# Estimates from a network trained on simulations for known or invented materials (not calculations)

With ML-r2SCAN+rVV10, we obtain for a stack of two SnC₄N₂H₈O₄ monolayers (remark: this method failed a lab check) an interlayer separation energy of 0.376 J/m².
Calculations on NaTi6Ru2O14 in P-421m with ML-r2SCAN+U yield a bare plasma frequency ω_pl of 1.11 eV.